Estimates, from a fitted model

# ML-estimated Poisson's ratio; ML-estimated formation energy [eV atom⁻¹]
C2Ga: 0.28 0.35
Al6Si: 0.35 -0.02
Ti2BS: 0.20 -1.25
PtBi3RbS7: 0.27 -0.49
Nb2Hf3C3O2: 0.25 -1.68
Pt6Yb: 0.33 -0.47
Ni2TiCdSb2: 0.30 -0.46
GaGe: 0.24 -0.01
Ru4RbYbAs4: 0.27 -0.60
Ti4.0192Nb1.0048Si2.52Al0.456: 0.23 -0.77
CdCrNaSe3: 0.30 -0.85
GeB4H10N4: 0.27 -0.38
Cr2Pt: 0.29 -0.16
Ga2Al2Rb2O7: 0.29 -2.67
MgTi6SiN4: 0.22 -1.46
Ag2Si0.13Sn0.87Se3: 0.37 -0.27